Predictions of a model fitted to DFT for real and hypothetical materials (not first-principles results):

Formula & Symmetry & System & Method & Result \\
\hline
CeAg2Al2 & I4/mmm & (112) surface & ML-r²SCAN & adsorption energy of C by r2SCAN 2.30 eV \\
Co3Te12Pd2Pt4 & C2/m & (100) surface & ML-r²SCAN & adsorption energy of H by r2SCAN -0.02 eV \\
orthorhombic Rh3ZrCa2 & Cmmm & (151) surface plane & ML-RPBE & adsorption energy of H by RPBE -0.75 eV \\
trigonal SnAl2Au2 & P-3m1 & (10-10) surface plane & ML-r²SCAN & adsorption energy of H2O by r2SCAN -0.75 eV \\
rhombohedral InLa3Pd6 & R-3m & (0001) surface plane & ML-RPBE & adsorption energy of O by RPBE -1.06 eV \\
Ca2MgAgN & P4/mmm & (112) surface & ML-RPBE & adsorption energy of H by RPBE -0.67 eV \\
Mn3FeB16 & P2/m & (10-2) surface & an ML model of the study of adsorption in HSE06+D4 (starting from r2SCAN's structures) & adsorption energy of H by HSE06+D4 -0.99 eV \\
monoclinic Ga2Mo6V6Mg4C9 & C2/m & (001) surface plane & an ML model of the study of adsorption in HSE06+D4 (starting from r2SCAN's structures) & adsorption energy of H by HSE06+D4 -0.35 eV \\
rhombohedral FeMnPuSi2 & R3m & (11-20) surface plane & ML-RPBE & adsorption energy of H by RPBE -0.60 eV \\
tetragonal RhNiTi & I4mm & (103) surface plane & an ML model of the study of adsorption in HSE06 (starting from r2SCAN's structures) & adsorption energy of CO by HSE06 -2.21 eV \\
orthorhombic Al2Pd3Ba & Pnma & (100) surface plane & ML-RPBE & adsorption energy of N by RPBE -0.05 eV \\
trigonal MoTe4 & P3112 & (11-20) surface plane & ML-r²SCAN & adsorption energy of OH by r2SCAN 0.39 eV \\
tetragonal Pd2RuLu3 & P4/mmm & (103) surface plane & ML-RPBE & adsorption energy of O by RPBE -1.99 eV \\
rhombohedral GdBiS3 & R3c & (11-20) surface plane & ML-RPBE & adsorption energy of OH by RPBE 0.18 eV \\
Heusler InPd2Ti & - & (110) surface plane & an ML model of the study of adsorption in HSE06 (starting from r2SCAN's structures) & adsorption energy of CO by HSE06 -1.71 eV \\
triclinic MoGe3P5 & P-1 & (10-1) surface plane & ML-RPBE & adsorption energy of C by RPBE 3.42 eV \\
tetragonal GaRhHf4 & P4/nbm & (001) surface plane & an ML model of the study of adsorption in HSE06+D4 (starting from r2SCAN+rVV10's structures) & adsorption energy of CO by HSE06+D4 -3.53 eV \\
La2IrAu2 & I4/mmm & (107) surface & ML-RPBE & adsorption energy of CO by RPBE -1.48 eV \\
Zr4SnN3 & Pm-3m & (110) surface & an ML model of the study of adsorption in HSE06+D4 (starting from r2SCAN's structures) & adsorption energy of H by HSE06+D4 -0.89 eV \\
Ba6CdCoAg3Pb10 & Cm & (001) surface & ML-r²SCAN & adsorption energy of H by r2SCAN -0.15 eV \\
monoclinic Y6BeN4 & C2/m & (001) surface plane & ML-RPBE & adsorption energy of N by RPBE -2.00 eV \\
K3Sc2TiTe6 & C2/m & (100) surface & ML-RPBE & adsorption energy of CO by RPBE -0.40 eV \\
W2SeO3 & P3m1 & (11-20) surface & an ML model of the study of adsorption in HSE06+D4 (starting from r2SCAN+rVV10's structures) & adsorption energy of H by HSE06+D4 -1.01 eV \\
rhombohedral V9ZrHf2 & R-3m & (0001) surface plane & ML-RPBE & adsorption energy of CO by RPBE -2.75 eV \\
trigonal Al2TbC2 & P-3m1 & (10-13) surface plane & ML-RPBE & adsorption energy of H by RPBE -0.86 eV \\
Sc4Pd & I4/mmm & (110) surface & ML-RPBE & adsorption energy of CO by RPBE -3.18 eV \\
Pr3TlO6 & Cmc21 & (130) surface & an ML model of the study of adsorption in HSE06 (starting from r2SCAN's structures) & adsorption energy of OH by HSE06 1.08 eV \\
Pd5Pt3 & Cmmm & (061) surface & ML-r²SCAN & adsorption energy of F by r2SCAN 0.26 eV \\
hexagonal ScZr4B8 & P6/mmm & (11-21) surface plane & ML-r²SCAN & adsorption energy of H by r2SCAN -1.19 eV \\
hexagonal AlNiY & P-62m & (10-10) surface plane & ML-r²SCAN & adsorption energy of F by r2SCAN -2.95 eV \\
Y5Al3 & P63/mcm & (0001) surface & an ML model of the study of adsorption in HSE06+D4 (starting from r2SCAN's structures) & adsorption energy of S by HSE06+D4 -3.88 eV \\
tetragonal Sm2NbO8As & I-4m2 & (110) surface plane & an ML model of the study of adsorption in HSE06 (starting from r2SCAN's structures) & adsorption energy of OH by HSE06 2.06 eV \\